Estimates from a network trained on simulations for real and hypothetical materials:

When the (001) surface of VAlGe (I4mm) is calculated with ML-r2SCAN, the γ_surf is 1.37 J/m². We ran ML-r2SCAN on the (10-10) surface of Hf3MnCo2 (P-3m1) and found that its γ_surf is 2.42 J/m². When the (191) surface of orthorhombic Pt6AuAl5 (#65) is calculated with ML-r2SCAN, the γ_surf is 1.44 J/m². When the (112) surface of tetragonal TaPd3Zn12 (#123) is calculated with ML-r2SCAN, the γ_surf is 1.30 J/m².